Estimated by a model fitted to DFT

Q: What does surrogate HSE06 give for Ta on the Zr sublattice paired with substitutional Mg on the Hf site at nearest-neighbour distance in HfZrO4 [Pc] (an ordered alloy) (remark: shallow levels aren't counted)?
A: The ε(+1/-1) above the valence band maximum is 0.94 eV.

Q: What does ML-r2SCAN give for interstitial Zn atoms in charge state +2 in Si3N4 (β-phase)?
A: The migration barrier is 0.04 eV.

Q: What does ML-estimated HSE06 give for Ca on the Zn sublattice in the first coordination shell of a single Be atom replacing Ga in InGaZnO4 [P2/m] (an ordered alloy)?
A: The binding energy with the Fermi level at the conduction band's bottom is 0.17 eV.

Task: estimate the ML-HSE06 result for a complex of Mg in place of one Hf atom and W substituting for Hf in polar orthorhombic HfO2.
Answer: binding energy of the -1 complex 0.56 eV

Task: estimate the estimated r2SCAN result for vacancy-mediated In diffusion in Ir [Fm-3m] (fcc, on Ir's site, paired with a vacancy of Ir).
Answer: kinetic barrier to long-range diffusion 2.69 eV

Task: estimate the ML-HSE06 result for one As atom in place of a host N atom directly beside Cr at an interstitial site in wurtzite GaN.
Answer: defect-pair binding energy for As_N(0) + Cr_i(+2) → As_N–Cr_i(+2) 0.43 eV

Task: estimate the estimated HSE06 result for Cu at an interstitial site next to In on the Zn sublattice in B4 ZnO (remark: shallow levels aren't counted).
Answer: +3/+2 charge-state transition energy above the VBM 0.32 eV

Q: What does surrogate HSE06 give for B on Be's site next to Si on Be's site in wurtzite BeO (remark: shallow levels aren't counted)?
A: The +3/+1 charge-state transition energy above the VBM is 5.32 eV.

Task: estimate the ML-estimated HSE06 result for a complex of a Cr atom occupying a Si site and a Ge_Si substitution in 4H-SiC (remark: shallow levels aren't counted).
Answer: transition level for +1/0 relative to the VBM 0.45 eV

Q: What does surrogate r2SCAN give for Si-site Mn with an adjacent Si vacancy in CoSi2 (fluorite-type)?
A: The hopping barrier for long-range diffusion is 1.82 eV.

Q: What does ML-estimated HSE06 give for a complex of substitutional tellurium on the oxygen sublattice and a W_Ga substitution in beta-Ga2O3 [C2/m]?
A: The complex binding energy, Te_O(0) + W_Ga(+1) → Te_O–W_Ga(+1) is 0.19 eV.

Task: estimate the ML-HSE06 result for the nearest-neighbour pair of a single Ti atom replacing B and Be on the B sublattice in zinc-blende BAs.
Answer: binding energy (positive if they attract) (Be_B(-1) + Ti_B(+1) → Be_B–Ti_B(0)) 0.58 eV

Task: estimate the ML-HSE06 result for one As atom in place of a host La atom next to the Li_La substitutional defect in hexagonal La2O3 [P-3m1].
Answer: stabilization energy of the pair in As_La(-2) + Li_La(-2) → As_La–Li_La(-4) -0.03 eV

Q: What does ML-estimated HSE06 give for the nearest-neighbour configuration of a single Pd atom replacing Si and interstitial C in silicon?
A: The association energy for Pd_Si(+1) + C_i(0) → Pd_Si–C_i(+1) is 1.42 eV.

Q: What does ML-predicted HSE06 give for Se at a site normally held by O with one Zr atom in place of a host Si atom as its nearest neighbour in α-quartz SiO2 [P3221]?
A: The complex binding energy, Se_O(+1) + Zr_Si(0) → Se_O–Zr_Si(+1) is 0.8 eV.

Q: What does ML-HSE06 give for As on Si's site next to C on Ge's site in zinc-blende SiGe (an ordered alloy) (remark: shallow levels aren't counted)?
A: The transition level for +1/0 relative to the VBM is 0.68 eV.